Approximate values from a learned model for possibly hypothetical materials

MgAl2Se4 (Pnma), Cu dopant on a Mg site, in the growth limit that most favours this defect by ML-r2SCAN with HSE06 band edges (remark: further charges may be stable) -> formation energy with Fermi level in mid gap 0.06 eV
InSiSe3 (C2/m), F on Se's site, in the growth that favours it most by ML-r2SCAN+rVV10 with HSE06 band edges (remark: further charges may be stable) -> formation energy with Fermi level in mid gap 0.61 eV
InGa2As3 (Cc), Ni dopant on a Ga site by an ML model of the study of a defect (r2SCAN+rVV10, against HSE06's band edges) (remark: further charges may be stable) -> defect's formation energy in mid-gap, under the growth that favours it 1.28 eV
MgH2 (Pnma), interstitial H, in the growth that favours it most by ML-r2SCAN with HSE06 band edges (remark: further charges may be stable) -> formation energy with Fermi level in mid gap 1.58 eV
LaCuO2 (R-3m), Ni on Cu's site, in the growth that favours it most by ML-r2SCAN with HSE06 band edges (remark: further charges may be stable) -> formation energy with Fermi level in mid gap 1.44 eV
Ba4Nb2TeO12 (R3m), Sb dopant on a Te site, in the growth limit that most favours this defect by ML-r2SCAN with HSE06 band edges (remark: further charges may be stable) -> formation energy with Fermi level in mid gap 0.24 eV
BaCa(CO3)2 (P21/m), La on Ca's site, in the growth that favours it most by ML-r2SCAN with HSE06 band edges (remark: further charges may be stable) -> formation energy with Fermi level in mid gap 0.77 eV
Zn2TeSe (R3m), interstitial H by an ML model of the study of a defect (r2SCAN+rVV10, against HSE06's band edges) (remark: further charges may be stable) -> defect's formation energy in mid-gap, under the growth that favours it 2.03 eV
Na2ZnIn2S5 (Cm), Zn monovacancy, in the growth limit that most favours this defect by ML-r2SCAN with HSE06 band edges (remark: further charges may be stable) -> formation energy with Fermi level in mid gap 1.44 eV
CaAgSbTe3 (P2_1/m), Li dopant on a Ca site, in the growth limit that most favours this defect by ML-r2SCAN+rVV10 with HSE06 band edges (remark: further charges may be stable) -> formation energy with Fermi level in mid gap -0.27 eV
Ba2Nb2O7 (Cmc2_1), Dy dopant on a Ba site, in the growth limit that most favours this defect by ML-r2SCAN with HSE06 band edges (remark: further charges may be stable) -> formation energy with Fermi level in mid gap -1.07 eV
HfP2S6 (Fdd2), W dopant on a S site, in the growth limit that most favours this defect by ML-r2SCAN+rVV10 with HSE06 band edges (remark: further charges may be stable) -> formation energy with Fermi level in mid gap 5.35 eV
BaIn2O4 (P2_1/m), La dopant on a Ba site, in the growth limit that most favours this defect by ML-r2SCAN with HSE06 band edges (remark: further charges may be stable) -> formation energy with Fermi level in mid gap -0.67 eV
AgAsS2 (C2/c), C dopant on an As site, in the growth limit that most favours this defect by ML-r2SCAN with HSE06 band edges (remark: further charges may be stable) -> formation energy with Fermi level in mid gap 2.14 eV
Cu2MgSnS4 (I-42m), Mg monovacancy, in the growth limit that most favours this defect by ML-r2SCAN with HSE06 band edges (remark: further charges may be stable) -> formation energy with Fermi level in mid gap 1.42 eV
GeO2 (C2/c), N dopant on a Ge site, in the growth limit that most favours this defect by ML-r2SCAN with HSE06 band edges (remark: further charges may be stable) -> formation energy with Fermi level in mid gap 5.68 eV